At the ML-r2SCAN+rVV10 with HSE06 band edges level, a Sr-on-Cs substitution in CsEuSiS4 in P2_12_12_1 (under the most favorable growth conditions for the defect) (remark: further charges may be stable) shows a defect formation energy E^f for a mid-gap Fermi level of 0.37 eV.
At the ML-r2SCAN with HSE06 band edges level, an Al-on-Sc substitution in Sc2Se3 in C2/m (under the most favorable growth conditions for the defect) (remark: further charges may be stable) shows a defect formation energy E^f for a mid-gap Fermi level of 0.44 eV.
According to ML-r2SCAN+rVV10 with HSE06 band edges, the Ba self-interstitial in Ba5SnTe6 in C2/m (under the most favorable growth conditions for the defect) (remark: further charges may be stable) has a defect formation energy E^f for a mid-gap Fermi level of 2.47 eV.
At the ML-r2SCAN with HSE06 band edges level, a Ru-on-Cu substitution in YCuTeS in P2_1/c (under the most favorable growth conditions for the defect) (remark: further charges may be stable) shows a defect formation energy E^f for a mid-gap Fermi level of 2.00 eV.
According to ML-r2SCAN with HSE06 band edges, the F vacancy in AgMgInF6 in P4_2nm (under the most favorable growth conditions for the defect) (remark: further charges may be stable) has a defect formation energy E^f for a mid-gap Fermi level of 1.94 eV.
At the ML model of the study of a defect (r2SCAN+rVV10, against HSE06's band edges) level, the Ni interstitial in BiSbAsSe5 in C2/m (remark: further charges may be stable) shows a defect formation energy (DFE) with E_F at the center of the band gap, under defect-favoring growth conditions of 0.84 eV.
At the ML-r2SCAN+rVV10 with HSE06 band edges level, Lu vacancy in Lu2Se2S in Immm (in the growth that favours it most) (remark: further charges may be stable) shows a defect formation energy E^f for a mid-gap Fermi level of 2.03 eV.
At the ML-r2SCAN with HSE06 band edges level, Am on Na's site in NaAmMo2O8 in I-4 (in the growth that favours it most) (remark: further charges may be stable) shows a defect formation energy E^f for a mid-gap Fermi level of -0.21 eV.
At the ML model of the study of a defect (r2SCAN, against HSE06's band edges) level, the Mg interstitial in ordered GaAs0.8P0.2 in I-4m2 (remark: further charges may be stable) shows a defect formation energy (DFE) with E_F at the center of the band gap, under defect-favoring growth conditions of 2.19 eV.
According to ML-r2SCAN+rVV10 with HSE06 band edges, Al on Mg's site in MgHgTe2 in I-42d (in the growth that favours it most) (remark: further charges may be stable) has a defect formation energy E^f for a mid-gap Fermi level of -0.07 eV.
According to ML-r2SCAN with HSE06 band edges, a La-on-Ca substitution in Ca6HfO8 in Fm-3m (under the most favorable growth conditions for the defect) (remark: further charges may be stable) has a defect formation energy E^f for a mid-gap Fermi level of -0.95 eV.
At the ML model of the study of a defect (r2SCAN, against HSE06's band edges, with one trapped carrier's self-interaction removed) level, a Zr-on-Sc substitution in Sc2Ti2O7 in C2/m (remark: further charges may be stable) shows a defect formation energy (DFE) with E_F at the center of the band gap, under defect-favoring growth conditions of -1.07 eV.